Surrogate-model predictions

[ML-estimated r²SCAN+rVV10] Ca3SnO(100) [Pm-3m]/Fe2O3(10-11) [R-3c] junction: work of interfacial separation = 2.4 J/m^2